A fitted model's guesses for known or invented materials:

ML-HSE06 with spin–orbit coupling run on In0.75Al0.0625Ga0.1875As/In0.75Al0.25As0.9375Sb0.0625 on In0.25Ga0.75As(001) (remark: this method failed a lab check) finished: VBO (first layer − the second layer) = -0.02 eV
ML-HSE06 with spin–orbit coupling run on In0.8125Ga0.1875As0.9375Sb0.0625/In0.25Al0.625Ga0.125As0.375Sb0.625 heterojunction on a (001) InP substrate (remark: this method failed a lab check) finished: VBO (first layer − the second layer) = -0.19 eV
ML-HSE06 with spin–orbit coupling run on Ge/In0.5Al0.5As0.625P0.375 on Ge(110) (remark: this method failed a lab check) finished: VBO (first layer − the second layer) = 0.86 eV
ML-HSE06 with spin–orbit coupling run on In0.1875Al0.0625Ga0.75As/CdS0.6875Te0.3125 on InP(110) (remark: this method failed a lab check) finished: VBO (first layer − the second layer) = 0.54 eV